Machine-learning estimates, not calculations

## θ-Al2O3, 1NN complex of Br substituting for O with a single Y atom replacing Al
ML-predicted HSE06 results
remark: shallow levels aren't counted
energy of the +2/+1 transition below the conduction band bottom: 6.23 eV

## bixbyite In2O3, Li on the In site next to a C interstitial
ML-HSE06 results
binding energy of the neutral pair: 6.03 eV

## rutile GeO2, interstitial Co as a nearest neighbour of Cd on the Ge sublattice
ML-predicted HSE06 results
energy released by the reaction Cd_Ge(-2) + Co_i(+1) → Cd_Ge–Co_i(-1): 1.24 eV

## diamond-cubic Ge (Fd-3m), nearest-neighbor pair of a carbon interstitial and substitutional tin on the germanium sublattice
ML-estimated HSE06 results
remark: shallow levels aren't counted
transition level below conduction band (+1/0): 0.58 eV

## rutile SnO2 (P42/mnm), F on O's site next to I on O's site
surrogate HSE06 results
binding energy associated with F_O(+1) + I_O(+1) → F_O–I_O(+2): -0.07 eV

## rhombohedral LiTaO3, Au interstitial with charge -1
ML-predicted HSE06 results
activation energy for migration: 1.05 eV

## wurtzite GaN (P63mc), C at a site normally held by N directly beside the N interstitial
ML-HSE06 results
binding energy (Fermi level at mid-gap): 1.38 eV

## crystalline InGaZnO4, with Ga and Zn ordered in rows, As on Zn's site next to B on Ga's site
surrogate HSE06 results
binding energy (positive if they attract) (As_Zn(+3) + B_Ga(0) → As_Zn–B_Ga(+3)): 0.39 eV

## LaAlO3 (R-3c), migration of interstitial As, rhombohedral, charge -1
estimated HSE06 results
migration barrier: 0.96 eV

## 3C-SiC, 0 state of Si-site Sn with an adjacent Si vacancy
ML-HSE06 results
rate-limiting migration barrier: 6.08 eV

## Hf0.5Zr0.5O2 in hafnia's polar orthorhombic form, with Hf and Zr in alternate (001) planes, In substituting for Hf in the first coordination shell of Ta at a site normally held by Hf
ML-estimated HSE06 results
remark: shallow levels aren't counted
E_C − ε(-1/-2): 0.36 eV

## zinc-blende InP (F-43m), single In vacancy paired with O occupying one P site at nearest-neighbour distance
ML-HSE06 results
pair binding energy for a Fermi level at mid-gap: 1.75 eV

## β-Ga2O3, one Ca atom in place of a host Ga atom and an extra Cl atom between lattice sites side by side
ML-estimated HSE06 results
energy released by the reaction Ca_Ga(+1) + Cl_i(+1) → Ca_Ga–Cl_i(+2): 0.57 eV

## monoclinic HfO2, nearest-neighbor pair of substitutional N on the O sublattice and a Be atom occupying a Hf site
ML-estimated HSE06 results
binding energy for Be_Hf(+1) + N_O(+4) → Be_Hf–N_O(+5): 3.62 eV

## GaP (F-43m), migration of interstitial N, zinc-blende, charge 0
ML-estimated r2SCAN results
rate-limiting migration barrier: 1.35 eV

## cuprite (Cu2O), K interstitial neighboring a vanadium interstitial
ML-predicted DFT-HSE06 results
binding energy (positive if they attract) (Fermi level at mid-gap): -0.38 eV

## w-AlN, niobium atom occupying an aluminum site paired with a tin atom occupying an aluminum site
estimated HSE06 results
remark: shallow levels aren't counted
thermodynamic +1/0 level above the valence band: 4 eV

## cubic GaAs, nearest-neighbour pair of Te on the As sublattice and Cl at a site normally held by As
ML-predicted HSE06 results
remark: shallow levels aren't counted
location of ε(+3/+1) above the valence band edge: 0.62 eV

## α-quartz SiO2, Ga_Si substitution paired with interstitial H
ML-predicted HSE06 results
binding energy (positive if they attract) (Ga_Si(0) + H_i(+1) → Ga_Si–H_i(+1)): 0.66 eV

## wurtzite ZnO (P63mc), nearest-neighbour configuration of one Cr atom in an interstitial position and one S atom in place of a host O atom
surrogate HSE06 results
binding energy (attraction positive) for S_O(0) + Cr_i(+3) → S_O–Cr_i(+3): 0.1 eV

## Si2N2O (Cmc21), chlorine on the nitrogen site next to a fluorine atom at an interstitial site
ML-estimated HSE06 results
binding energy (positive if they attract) (between neutral defects): 4.1 eV

## tetragonal SrTiO3, C_O-Ga_O pair
ML-HSE06 results
remark: shallow levels aren't counted
ε(+3/+1) measured down from the conduction band edge: 0.84 eV

## hafnon, HfSiO4, Zn in place of one Hf atom paired with an extra, interstitial N atom
ML-estimated HSE06 results
complex binding energy, Zn_Hf(-2) + N_i(+2) → Zn_Hf–N_i(0): 3.1 eV

## zinc-blende ZnSe, -2 state of the W_Zn–V_Zn complex
ML-estimated r2SCAN results
migration enthalpy: 1.76 eV